Formula; Space group; Method; Result
Pb2ZrTiO6; No. 146; ML-r²SCAN; energy offset between the first and second valence bands 0.178 eV
TiNbNiGe; No. 4; ML-r²SCAN; elastic stiffness C33 298 GPa